* CaLa$_{2}$CoO$_{6}$ [P$\bar{1}$]: ML-r2SCAN+U estimated VBM–CBM gap 1.76 eV
* Ca$_{6}$Ga$_{4}$Ni$_{2}$Ag$_{3}$Au$_{3}$ [P$\bar{6}$2m]: ML-r2SCAN meta-GGA estimated VBM–CBM gap 0.00 eV
* ordered Cs$_{6}$ScSb$_{1.5}$As$_{1.5}$ [R3]: ML-r2SCAN+rVV10 estimated VBM–CBM gap 1.09 eV
* Ca$_{8}$Sb$_{5}$Br [I$\bar{4}$]: ML-r2SCAN+rVV10 estimated VBM–CBM gap 1.35 eV